Learned estimates of DFT results for possibly hypothetical materials:

We ran ML-r2SCAN on the (120) surface of InAl4As5 (space group I-4) and found that its E<sub>vac</sub> − E<sub>VBM</sub> is 5.52 eV.
When the (11-20) ZnAlSbSe surface (space group R3m) is calculated with ML-r2SCAN+rVV10, the E<sub>vac</sub> − E<sub>VBM</sub> is 5.21 eV.
When the (001) HgAu<sub>2</sub>SnS<sub>4</sub> surface (space group C2/m) is calculated with ML-r2SCAN, the E<sub>vac</sub> − E<sub>VBM</sub> is 5.72 eV.
When the (111) CaNp<sub>4</sub>O<sub>9</sub> surface (space group P2/c) is calculated with ML-r2SCAN+rVV10, the E<sub>vac</sub> − E<sub>VBM</sub> is 4.11 eV.
We ran ML-r2SCAN on the (11-20) Sr<sub>2</sub>CaB<sub>6</sub>O<sub>12</sub> surface (space group R-3) and found that its E<sub>vac</sub> − E<sub>VBM</sub> is 6.08 eV.
When the (031) Sr<sub>3</sub>SeS<sub>2</sub> surface (space group Pnna) is calculated with ML-r2SCAN+rVV10, the E<sub>vac</sub> − E<sub>VBM</sub> is 4.64 eV.
We ran ML-r2SCAN+rVV10 on the (010) YGaO<sub>3</sub> surface (space group Pnma) and found that its E<sub>vac</sub> − E<sub>VBM</sub> is 6.50 eV.
When the (10-1) surface of V(SO4)2 (space group C2/m) is calculated with ML-r2SCAN+U, the E<sub>vac</sub> − E<sub>VBM</sub> is 8.38 eV.